Machine-learning estimates, not calculations

* hexagonal Ti2AlC(0001)/rhombohedral CdCl2(0001) interface: surrogate r²SCAN+rVV10 (remark: this method failed a lab check: work of separation) work of separation (WoS) 2.23 J m-2
* I-42d ZnSnP2(100) on Pca21 CoAsS(010): surrogate r²SCAN+rVV10 work of separation (WoS) 1.04 J m-2
* hexagonal Hf(10-10)/hexagonal SrPd5(11-21) interface: surrogate r²SCAN+rVV10 work of separation (WoS) 4.26 J m-2
* tetragonal Ca4Sb2O(001)/rhombohedral CuCrO2(1-102) interface: surrogate r²SCAN+rVV10 work of separation (WoS) 0.94 J m-2
* cubic Y2C3(100)/tetragonal W2B(001) interface: surrogate r²SCAN+rVV10 work of separation (WoS) 3.79 J m-2
* cubic ZrIr3(111)/hexagonal HfB2(0001) interface: surrogate r²SCAN+rVV10 work of separation (WoS) 5.91 J m-2
* cubic Th(110)/monoclinic TaSe3(10-2) interface: surrogate r²SCAN+rVV10 work of separation (WoS) 2.42 J m-2
* tetragonal In(101)/rhombohedral MoS2(0001) interface: surrogate r²SCAN+rVV10 (remark: this method failed a lab check: work of separation) work of separation (WoS) 0.47 J m-2